# Surrogate-model predictions for known or invented materials (not simulated directly)

With ML-DFT-HSE06, we obtain for Y5S6 [C2/m] an estimated band gap of 0.00 eV.

With ML-DFT-r2SCAN, we obtain for FeTaBC glass (atomic ratio Fe:Ta:B:C = 81:8:3:8) (remark: a learned potential made the glass) a formation energy of 0.15 eV atom⁻¹.

With ML-r2SCAN with HSE06 band edges, we obtain for a strontium atom occupying a silver lattice site in WVAgO6 [Cc] (remark: further charges may be stable) a (0/−) acceptor level above the valence band of 2.77 eV.

Calculations on a dilute Mn dopant in elemental antimony (Sb) [R-3m] with ML-r2SCAN+rVV10 yield an impurity solution energy relative to its pure element of 0.63 eV.

With ML-DFT-r2SCAN, we obtain for GaP(001) with a Pt3Zn overlayer an interfacial energy γ of 0.19 J/m².

Calculations on amorphous Si54La39Ti7 oxynitride with 23% N with an ML model of a learned potential yield a ρ_mass of 4.38 g cm⁻³.

With ML-r2SCAN+rVV10 with HSE06 band edges, we obtain for a Ti(10-11) contact to CdF2(110) (remark: this method failed a lab check) an n-type SBH of 0.01 eV.

With ML-RPBE, we obtain for the (011) surface of Se [Pnnm] a DFT-RPBE adsorption energy E_ads of S of 0.73 eV.

Calculations on amorphous Al54H26N20 at 2.004 g/cm³ with ML-r2SCAN+rVV10 (remark: a learned potential made the glass) yield a formation energy of -0.59 eV atom⁻¹.

With ML-DFT-r2SCAN, we obtain for a (001) slab of Hf5Ga2In2O16 [C2/m] an IP of 6.95 eV.

Calculations on a nitrogen atom occupying an oxygen lattice site in CaSrO2 [I41/amd] with ML-r2SCAN with HSE06 band edges (remark: further charges may be stable) yield a (+/0) donor level above the valence band of 1.16 eV.

With ML-RPBE, we obtain for a (100) slab of Ga3Fe7 [C2/m] a DFT-RPBE adsorption energy E_ads of H of -0.40 eV.

With ML-r2SCAN+rVV10, we obtain for monolayer TiS3 on Ti2CCl2 a work per unit area to rigidly separate the interface of 0.28 J/m².

With ML-r2SCAN with HSE06 band edges, we obtain for an oxygen-on-iodine antisite defect in BiY4O4I [P1] (remark: further charges may be stable) a (0/−) acceptor level above the valence band of 0.20 eV.

With ML-r2SCAN with HSE06 band edges, we obtain for a native oxygen interstitial in Y2Te3O12 [Pbcn] (remark: further charges may be stable) a (0/−) acceptor level above the valence band of 2.83 eV.

Calculations on MoZnRbO6 [R3m] with ML-r2SCAN+U yield a CBM effective mass of 14.8 m₀.

Calculations on a native sulfur interstitial in Zn14Mg8TeS21 [P-1] (in the growth environment that most promotes this defect) with ML-r2SCAN with HSE06 band edges (remark: further charges may be stable) yield a formation energy with the Fermi level at midgap of 1.90 eV.

With ML-r2SCAN+rVV10, we obtain for DyCl3(001) covered by Bi3Se4(0001) (remark: this method failed a lab check) a W_sep of 0.16 J/m².

Calculations on GeAsTe glass (atomic ratio Ge:As:Te = 23:48:29) with ML-r2SCAN+rVV10 (remark: a learned potential made the glass) yield a formation energy of 0.09 eV atom⁻¹.

With ML-r2SCAN+rVV10, we obtain for amorphous Ge68Fe22Hf10 oxide (remark: a learned potential made the glass) a mass density ρ_m of 4.54 g cm⁻³.

With ML-HSE06 with spin–orbit coupling, we obtain for the interface of AlxGa1−xSb (x = 0.125) with AlAs1−xSbx (x = 0.75), strained to In0.375Al0.625As (001) (remark: this method failed a lab check) a valence band offset ΔE_v (positive if lower in AlAs0.25Sb0.75) of 0.61 eV.

With ML-r2SCAN+rVV10, we obtain for BaZrO3(100) covered by Co2FeSi(110) (remark: this method failed a lab check) a W_sep of 1.39 J/m².

With ML-r2SCAN+rVV10, we obtain for Ni(111) on CoSi(110) (FeSi structure) (remark: this method failed a lab check) a W_sep of 3.91 J/m².

With ML-DFT-r2SCAN, we obtain for a dilute Cr dopant in gold (Au) an impurity solution energy relative to its pure element of -0.25 eV.

Calculations on the interface of MgS1−xSex (x = 0.625) with GaAs1−xSbx (x = 0.9375), strained to GaP0.1875Sb0.8125 (001) with ML-HSE06 with spin–orbit coupling (remark: this method failed a lab check) yield a valence band offset ΔE_v (positive if lower in GaAs0.0625Sb0.9375) of -2.44 eV.

With ML-DFT-r2SCAN, we obtain for Mg2AlO4Ag [P21/c] a total (electronic + ionic) dielectric constant of 8.8.

With ML-DFT-HSE06, we obtain for a (100) slab of caesium tetrachloromercurate (Cs2HgCl4) [P21/m] (from the bulk band edges) an IP of 6.60 eV.

Calculations on the Zn(10-10)–1L-GaS interface with ML-r2SCAN+rVV10 with HSE06 band edges (remark: this method failed a lab check) yield an n-type SBH of 0.74 eV.

With ML-r2SCAN+rVV10, we obtain for the (001) surface of HoVO4 [P21/c] (remark: 4f levels left out) an IP of 7.93 eV.

Calculations on a (11-21) slab of Ir5Sr [P6/mmm] with ML-r2SCAN+rVV10 yield an electron work function of 4.34 eV.

With ML-DFT-r2SCAN, we obtain for GaSnIn5 [P4/mmm] a shear modulus of 5.9 GPa.

Calculations on the interface of Cd0.375Mg0.625S0.0625Te0.9375 with HgxCd1−xTe (x = 0.375), strained to CdTe (001) with ML-HSE06 with spin–orbit coupling (remark: this method failed a lab check) yield a valence band offset ΔE_v (positive if lower in Hg0.375Cd0.625Te) of -0.57 eV.